These calculated values have been blurred a little, so none is exact.

What does approximate HSE give for the segregation energy E<sub>seg</sub> from the Al<sub>0.25</sub>Ga<sub>0.75</sub>As interior of O in place of As at the interface of Al0.25Ga0.75As on GaAs(001) (1.56×10¹⁴ per cm²)? about -0.04 eV.
The partitioning energy (bulk AlN minus bulk GaN) for Sb in place of N at the interface of AlN on GaN(0001) (2.85×10¹⁴ per cm²), according to approximate r²SCAN, is about 2.18 eV.
The approximate r²SCAN substitutional impurity energy in the seventh atomic plane of silicon, referenced to the principal interface site for zinc occupying the silicon site at the interface of GaP grown on (001)-oriented silicon (at a coverage of 1.69 × 10¹⁴ atoms cm⁻²) is 0.80 eV.
Within approximate HSE, the ΔE<sub>m</sub> for migration in the (-1 0 2) plane for interstitial Ca (Ca<sub>i</sub>) diffusion in zirconium oxide ZrO<sub>2</sub> (P2<sub>1</sub>/c, no. 14, monoclinic, +2 charge state) comes to about 2.00 eV.
The short answer is that the approximate r²SCAN with HSE06 band edges φ<sub>Bp</sub> for GaN(0001) contacted by Zr<sub>5</sub>Pb<sub>3</sub> (remark: this method failed its lab check) is 3.08 eV.
The approximate r²SCAN with HSE06 band edges functional places the φ<sub>Bp</sub> for ZnS(001) contacted by Lu (remark: this method failed a lab check: a barrier's change between two contacts on one III–V crystal; this method failed a lab check: a barrier's change between two nitrides or other such compounds on Si or Ge) at about 2.1 eV.
The GB segregation energy at the energetically preferred site obtained with approximate r²SCAN for a solid solution of titanium in iridium at a temperature of 450 K is -0.28 eV.
Note that the approximate HSE metastable (+/0) donor level above the valence band for C on Al's site next to C on O's site in alpha-Al2O3 (R-3c) (remark: a level of C_Al–C_O may be missing) is 3.47 eV.
